## Ir2PtZn6 (P6/mmm)
ML-r²SCAN results
permittivity at 633 nm (ε2): 13.5

## TaAu₃ (No. 11)
ML-r²SCAN results
permittivity at 633 nm (ε2): 21.4